Calculated results with some random noise added

With approximate HSE06, we obtain for a complex of Ge at a Si site and a S_Si substitution in diamond cubic Si in Fd-3m a binding energy (positive if they attract) (Ge_Si(0) + S_Si(0) → Ge_Si–S_Si(0)) of 0.52 eV.
Calculations on Nb on Zr's site next to a vacancy of O in monoclinic ZrO2 with approximate HSE06 yield a complex binding energy, Nb_Zr(0) + v_O(+1) → Nb_Zr–v_O(+1) of 0.18 eV.
Calculations on aluminum in place of one silicon atom paired with substitutional carbon on the silicon sublattice in 4H-SiC in P63mc with approximate HSE06 yield a binding energy (positive if they attract) (Al_Si(-1) + C_Si(0) → Al_Si–C_Si(-1)) of -0.07 eV.
Calculations on lithium at a zinc site next to substitutional lithium on the zinc sublattice in InGaZnO4 in P2/m (an ordered alloy) with approximate HSE06 yield an energy released by the reaction Li_Zn(-1) + Li_Zn(0) → Li_Zn–Li_Zn(-1) of 0.22 eV.
With approximate HSE06, we obtain for a complex of C occupying one O site and an empty O lattice site at nearest-neighbour separation in ferroelectric orthorhombic HfO2 a binding energy for all-neutral constituents of 3.05 eV.
Calculations on Bi on Ge's site next to interstitial F in diamond-cubic Ge with approximate HSE06 yield a binding energy when E_F lies at the conduction band's bottom of 0.46 eV.
With approximate HSE06, we obtain for an extra H atom between lattice sites next to a single Na atom replacing Cd in zinc-blende CdTe a binding energy (positive if they attract) (Fermi level at the valence band's top) of 0.66 eV.
Calculations on Mg in place of one Si atom beside substitutional Al on the Si sublattice in α-quartz SiO2 in P3221 with approximate HSE06 (remark: the host may rearrange around Al_Si–Mg_Si(0); the host may rearrange around Mg_Si(0)) yield a complex binding energy, Al_Si(0) + Mg_Si(0) → Al_Si–Mg_Si(0) of 2.03 eV.
With approximate HSE06, we obtain for a Ga_Mg substitution paired with a vacant O site in rock-salt MgO a binding energy of the +2 complex of -0.27 eV.
Calculations on the As_N-F_N pair in wurtzite GaN with approximate HSE06 yield a binding energy (positive if they attract) (As_N(0) + F_N(0) → As_N–F_N(0)) of 1.4 eV.
With approximate HSE06, we obtain for a complex of a zinc atom occupying an indium site and zirconium substituting for indium in bixbyite In2O3 in Ia-3 a binding energy (positive if they attract) (Zn_In(0) + Zr_In(+1) → Zn_In–Zr_In(+1)) of 0.08 eV.
Calculations on Se at a site normally held by As and an interstitial H atom on neighbouring sites in zinc-blende GaAs with approximate HSE06 yield a binding energy for all-neutral constituents of 1.28 eV.
Calculations on S occupying one O site and Zr substituting for Ga side by side in β-Ga2O3 with approximate HSE06 (remark: S_O–Zr_Ga(+5) may not be converged; the host may rearrange around S_O–Zr_Ga(+5); S_O(+4) may not be converged; the host may rearrange around S_O(+4)) yield a pair binding energy at total charge +5 of -1.24 eV.
With approximate HSE06, we obtain for Sc substituting for Hf adjacent to La on the Hf sublattice in Hf0.5Zr0.5O2 in hafnia's polar orthorhombic form, with Hf and Zr in alternate (001) planes an equilibrium binding energy at mid-gap of -0.02 eV.
With approximate HSE06, we obtain for a Cu atom occupying a Zn site next to Ga at a Zn site in wurtzite ZnO a binding energy at E_F = the valence band's top of -0.12 eV.
With approximate HSE06, we obtain for F occupying one O site paired with H at an interstitial site at nearest-neighbour distance in zircon, ZrSiO4 a reaction energy gain for F_O(+1) + H_i(-1) → F_O–H_i(0) of 1.08 eV.
With approximate HSE06, we obtain for a nearest-neighbor pair of Ti replacing an Al atom and Ga substituting for Al in α-Al2O3 a E_B (neutral) of 0.3 eV.
With approximate HSE06, we obtain for C on Si's site next to Ga on Si's site in SiGe, ordered as zinc blende (the real alloy is random) (remark: C_Si–Ga_Si(-1) can rearrange into a lower defect; C_Si(0) can rearrange into a lower defect) a binding energy for C_Si(0) + Ga_Si(-1) → C_Si–Ga_Si(-1) of 0.11 eV.
With approximate HSE06, we obtain for C on the N site next to Li at an Al site in wurtzite AlN (remark: C_N–Li_Al can rearrange into a lower defect) a complex binding energy, C_N(-1) + Li_Al(-1) → C_N–Li_Al(-2) of 0.61 eV.
Calculations on one Mg atom in place of a host Ti atom immediately neighbouring substitutional Mg on the Ti site in anatase TiO2 with approximate HSE06 yield a binding energy evaluated at the conduction band's bottom of -0.78 eV.
With approximate HSE06, we obtain for Hf on Ge's site next to a vacancy of Ge in alpha-quartz GeO2 (remark: v_Ge can rearrange into a lower defect) a binding energy (positive if they attract) (Hf_Ge(0) + v_Ge(0) → Hf_Ge–v_Ge(0)) of 2.14 eV.
With approximate HSE06, we obtain for an empty Sc lattice site as a nearest neighbour of the V_O defect in bixbyite Sc2O3 a stabilization energy of the pair in v_O(0) + v_Sc(-3) → v_O–v_Sc(-3) of -0.1 eV.
With approximate HSE06, we obtain for a nearest-neighbor pair of a N_C substitution and As at a C site in diamond a binding energy of the +2 complex of -0.81 eV.
With approximate HSE06, we obtain for the V_B defect immediately neighbouring the As-on-B substitution in c-BAs a charge-conserving binding energy for As_B(+1) + v_B(-1) → As_B–v_B(0) of 2.27 eV.